{"formula": "La2ScMn3Ni3Ir9", "sg": "Cmmm", "xc": "ML-r²SCAN", "abs. cross section per particle volume (small sphere in water, 400–700 nm) [μm²/μm³]": 11.9}
{"formula": "Zn₅Mg₄Zr", "sg": "P4/mmm, No. 123", "xc": "ML-r²SCAN", "abs. cross section per particle volume (small sphere in water, 400–700 nm) [μm²/μm³]": 11.0}
{"formula": "RhSe", "sg": "P-6m2", "xc": "ML-r²SCAN", "abs. cross section per particle volume (small sphere in water, 400–700 nm) [μm²/μm³]": 16.2}
{"formula": "Zr₃NS", "sg": "Cmcm, No. 63", "xc": "ML-r²SCAN", "abs. cross section per particle volume (small sphere in water, 400–700 nm) [μm²/μm³]": 17.4}
{"formula": "YCu8Zn4", "sg": "I4/mmm", "xc": "ML-r²SCAN", "abs. cross section per particle volume (small sphere in water, 400–700 nm) [μm²/μm³]": 22.0}
{"formula": "GaInAu₆", "sg": "C2/m, No. 12", "xc": "ML-r²SCAN", "abs. cross section per particle volume (small sphere in water, 400–700 nm) [μm²/μm³]": 19.2}
{"formula": "VRh₃Ba₂", "sg": "Fmmm, No. 69", "xc": "ML-r²SCAN", "abs. cross section per particle volume (small sphere in water, 400–700 nm) [μm²/μm³]": 13.1}
{"formula": "MnCr₆V₂", "sg": "C2/m, No. 12", "xc": "ML-r²SCAN", "abs. cross section per particle volume (small sphere in water, 400–700 nm) [μm²/μm³]": 7.92}
{"formula": "AgZnAl2", "sg": "R3m", "xc": "ML-r²SCAN", "abs. cross section per particle volume (small sphere in water, 400–700 nm) [μm²/μm³]": 5.91}
{"formula": "Zn₃Sb₃Rh₈Au₂", "sg": "R3m, No. 160", "xc": "ML-r²SCAN", "abs. cross section per particle volume (small sphere in water, 400–700 nm) [μm²/μm³]": 17.4}
{"formula": "Au₃HgGa₃PrCa₂", "sg": "Pmmm, No. 47", "xc": "ML-r²SCAN", "abs. cross section per particle volume (small sphere in water, 400–700 nm) [μm²/μm³]": 22.1}
{"formula": "Al₉ZnFe₅", "sg": "I4, No. 79", "xc": "ML-r²SCAN", "abs. cross section per particle volume (small sphere in water, 400–700 nm) [μm²/μm³]": 11.1}
{"formula": "AlCu₁₁La", "sg": "C2/m, No. 12", "xc": "ML-r²SCAN", "abs. cross section per particle volume (small sphere in water, 400–700 nm) [μm²/μm³]": 19.5}
{"formula": "Sr2NiZn4Sn2", "sg": "I4/mmm", "xc": "ML-r²SCAN", "abs. cross section per particle volume (small sphere in water, 400–700 nm) [μm²/μm³]": 15.2}
{"formula": "Al₅Cu₂La", "sg": "Immm, No. 71", "xc": "ML-r²SCAN", "abs. cross section per particle volume (small sphere in water, 400–700 nm) [μm²/μm³]": 9.6}
{"formula": "GaRu₃Sc₂", "sg": "R3̄m, No. 166", "xc": "ML-r²SCAN", "abs. cross section per particle volume (small sphere in water, 400–700 nm) [μm²/μm³]": 13.4}
{"formula": "ScCoPd6", "sg": "Cmmm", "xc": "ML-r²SCAN", "abs. cross section per particle volume (small sphere in water, 400–700 nm) [μm²/μm³]": 13.0}
{"formula": "CaGeCu₁₀", "sg": "Pmmm, No. 47", "xc": "ML-r²SCAN", "abs. cross section per particle volume (small sphere in water, 400–700 nm) [μm²/μm³]": 21.7}
{"formula": "GaZn₃Pt₄", "sg": "I4/mmm, No. 139", "xc": "ML-r²SCAN", "abs. cross section per particle volume (small sphere in water, 400–700 nm) [μm²/μm³]": 19.7}
{"formula": "GaSc₂CoLa", "sg": "P4/mmm, No. 123", "xc": "ML-r²SCAN", "abs. cross section per particle volume (small sphere in water, 400–700 nm) [μm²/μm³]": 15.0}
{"formula": "Pd₁₂Ni₈Al₁₅La₁₀", "sg": "C2/m, No. 12", "xc": "ML-r²SCAN", "abs. cross section per particle volume (small sphere in water, 400–700 nm) [μm²/μm³]": 19.5}
{"formula": "V5CrPt3Rh7", "sg": "I4/mmm", "xc": "ML-r²SCAN", "abs. cross section per particle volume (small sphere in water, 400–700 nm) [μm²/μm³]": 7.57}
{"formula": "Cu₁₁NiLu", "sg": "C2/m, No. 12", "xc": "ML-r²SCAN", "abs. cross section per particle volume (small sphere in water, 400–700 nm) [μm²/μm³]": 18.7}
{"formula": "Pt₂Cr", "sg": "Fmmm, No. 69", "xc": "ML-r²SCAN", "abs. cross section per particle volume (small sphere in water, 400–700 nm) [μm²/μm³]": 10.5}